ML estimates for known or invented materials:

With ML-r²SCAN+rVV10, we obtain for the (01-12) surface of Al2VSe2S2 [P-3m1] an ionization potential of 4.92 eV.
Calculations on monolayer Bi2Se3 on Ir(100) with ML-r²SCAN+rVV10 yield an unrelaxed work of adhesion of 3.34 J m-2.
Calculations on the (001) surface of Mg<sub>3</sub>TiO<sub>5</sub> (magnesium titanium oxide) [Cmme, orthorhombic] (from the bulk band edges) with ML-HSE yield an ionization potential of 7.01 eV.
With ML-r²SCAN+rVV10, we obtain for B2 TiTc(110)/tetragonal Hf<sub>2</sub>Ge(211), fit 4 (remark: this method failed a lab check) a work of separation per unit area of 4.27 J m-2.
With ML-r²SCAN, we obtain for F₅KSe [Pnma] a clamped-ion permittivity ε<sub>∞</sub> computed with the r2SCAN functional of 2.10.
Calculations on MnF<sub>4</sub> (manganese tetrafluoride) [P4<sub>2</sub>/mnm, tetragonal] with ML-r²SCAN+U+rVV10 yield an effective mass of a hole (m*<sub>h</sub>) of 9.0 m0.
With ML-r²SCAN, we obtain for F<sub>3</sub>CoSn [Pm-3m, cubic] a compression modulus of 86 GPa.
Calculations on Ga/V site exchange in intermetallic Mn<sub>2</sub>VGa [Fm-3m, cubic] (charge: 0) with ML-r²SCAN yield a site-exchange energy for two neighboring atoms of 0.22 eV.
Calculations on amorphous Te-Zn (19 at.% Zn, balance Te) with ML-r²SCAN+rVV10 (remark: a learned potential made the glass) yield a density (d) of 5.60 g cm⁻³.
With ML-r²SCAN, we obtain for the (111) surface of Nb<sub>3</sub>Rh<sub>20</sub>B<sub>6</sub> (niobium rhodium boride) [Fm-3m, cubic] a vacuum work function of 4.88 eV.
With ML-HSE06 + SOC, we obtain for Ge<sub>0.375</sub>Si<sub>0.625</sub>/Ga<sub>0.3125</sub>In<sub>0.6875</sub>P on a (001) InP substrate (remark: this method failed a lab check) a conduction band offset of In<sub>0.6875</sub>Ga<sub>0.3125</sub>P with respect to Si<sub>0.625</sub>Ge<sub>0.375</sub> of 0.40 eV.
With ML-r²SCAN+rVV10, we obtain for the (100) surface of TiInRuO<sub>5</sub> (titanium indium ruthenium oxide) [C2/c, monoclinic] an ionization potential of 4.90 eV.
With ML-r²SCAN, we obtain for intermetallic NbCoIr (001) [Imma, orthorhombic] a vacuum work function of 4.51 eV.
With ML-r²SCAN, we obtain for intermetallic ZrRu<sub>3</sub> (111) [Pm-3m, cubic] a vacuum work function of 4.32 eV.
Calculations on intermetallic Ba<sub>21</sub>Ti<sub>5</sub>Zn<sub>15</sub>Pd<sub>7</sub> [C2/m, monoclinic] with ML-r²SCAN yield an unscreened plasma frequency of 1.35 eV.
With ML-r²SCAN+rVV10 with HSE06 band edges, we obtain for P4/mmm FePd(100) on P-3m1 Nd2O2Se(0001) (remark: this method failed a lab check; 4f levels left out) an E<sub>c</sub> − E<sub>F</sub> at the interface of 1.01 eV.
With ML-HSE, we obtain for TiTeO [P4/nmm] a predicted energy gap of 0.00 eV.
With ML-r²SCAN+rVV10, we obtain for hexagonal Ti<sub>5</sub>Si<sub>3</sub>(0001)/trigonal MgCl<sub>2</sub>(0001) (remark: this method failed a lab check) a work of separation per unit area of 0.37 J m-2.
With ML-r²SCAN, we obtain for Zr6Zn3Ga5Cu2Ni4 [R3m] an intrinsic resistivity at 300 K of 82 μΩ·cm.
With ML-r²SCAN, we obtain for intermetallic Sc<sub>2</sub>Ag<sub>3</sub>Cu<sub>2</sub> (100) [Ibam, orthorhombic] a vacuum work function of 3.86 eV.
With ML-r²SCAN+rVV10, we obtain for Pd(111) on V-ended SrVO3(001) (cubic perovskite structure) (remark: this method failed a lab check) an interface separation energy of 1.53 J m-2.
Calculations on AcNiZn [Pnma] with ML-r²SCAN yield a compression modulus of 63 GPa.
Calculations on PbSn<sub>4</sub>O<sub>10</sub> (lead tin oxide) [P-1, triclinic] with ML-r²SCANh yield a formation energy from the elements of -1.68 eV/atom.
With ML-r²SCAN+rVV10, we obtain for amorphous Ge42Ga24Se34 (remark: a learned potential made the glass) a Young modulus of 60 GPa.
With ML-r²SCAN+rVV10, we obtain for the TiSe<sub>2</sub>/1L-MoTe<sub>2</sub> contact an unrelaxed work of adhesion of 0.30 J m-2.
With ML-r²SCAN, we obtain for Y<sub>2</sub>ScInN (yttrium scandium indium nitride) [P4/mmm, tetragonal] a shear modulus of 73 GPa.
Calculations on P<sub>6</sub>N<sub>11</sub> (01-1) [P-1, triclinic] with ML-r²SCAN yield a surface energy σ of 0.93 J m-2.
With ML-r²SCAN+rVV10, we obtain for amorphous Nb71Hf25Si4 oxide (remark: a learned potential made the glass) a Young modulus of 79 GPa.
Calculations on Mo(110) on Sr-ended SrSnO3(010) (orthorhombic perovskite structure) with ML-r²SCAN+rVV10 (remark: this method failed a lab check) yield an interface separation energy of 1.14 J m-2.
Calculations on the Os_H + H_Os antisite pair in Os<sub>3</sub>O<sub>5</sub>(OH) [Pmn2<sub>1</sub>, orthorhombic] (charge: 0) with ML-r²SCAN+U yield a site-exchange energy for two neighboring atoms of 2.22 eV.
With ML-r²SCAN with HSE06 band edges, we obtain for TiNi on SiGe(001) (remark: this method failed a lab check) an E<sub>c</sub> − E<sub>F</sub> at the interface of 0.51 eV.
Calculations on AgMg<sub>2</sub>Nb<sub>3</sub>O<sub>10</sub> (silver magnesium niobium oxide) [P3m1, trigonal] with ML-HSEsol yield a predicted energy gap of 3.07 eV.